Surrogate-model predictions

| compound | theory | remark | W_sep [J m⁻²] |
|---|---|---|---|
| trigonal Ti2O(0001)/hexagonal Sc5Si3(0001) | surrogate r2SCAN+rVV10 | - | 3.63 |
| rhombohedral Ni3S2(10-11)/tetragonal TiH2(101) | surrogate r2SCAN+rVV10 | - | 1.67 |
| In(101)/NbN(110) stack | surrogate r2SCAN+rVV10 | this method has passed no lab check, and failed one on pairs that react | 2.09 |
| cubic ScPd3(111)/tetragonal Ti5Si4(001) | surrogate r2SCAN+rVV10 | - | 3.33 |
| anti-ThCr2Si2-type La2BiO2(101)/orthorhombic SrCaGe(001) | surrogate r2SCAN+rVV10 | this method failed a lab check: work of separation | 1.27 |
| tetragonal Ti5Si4(100)/trigonal CuScS2(11-20) | surrogate r2SCAN+rVV10 | this method failed a lab check: work of separation | 2.07 |
| body-centered cubic W(111)/hexagonal C(0001) | surrogate r2SCAN+rVV10 | - | 0.99 |
| cubic SiGe(110)/orthorhombic Pb2OClF(010) | surrogate r2SCAN+rVV10 | - | 0.74 |
| tetragonal InGaAs2(100) [zincblende (110)]/tetragonal CuGaS2(101) | surrogate r2SCAN+rVV10 | - | 0.77 |
| face-centered cubic Pd(100)/MgCu2-type HfMo2(100) | surrogate r2SCAN+rVV10 | - | 5.33 |
| cubic Mo3Ga(110)/rhombohedral CaMgC2O6(10-11) | surrogate r2SCAN+rVV10 | this method failed a lab check: work of separation | 0.9 |
| orthorhombic NiSi(011)/CsCl-type TiRe(100) | surrogate r2SCAN+rVV10 | - | 5.13 |
| Fm-3m Al(100) on Cmcm NiB(110) | surrogate r2SCAN+rVV10 | - | 3.25 |
| cubic TiN(100)/orthorhombic Pd3Te2(010) | surrogate r2SCAN+rVV10 | - | 1.47 |
| P21/m In6S7(100) on P-4m2 AlGaAs2(100) [zincblende (110)] | surrogate r2SCAN+rVV10 | - | 1.08 |
| orthorhombic La3TaO7(110)/hexagonal ZnS(0001)A | surrogate r2SCAN+rVV10 | - | 1.54 |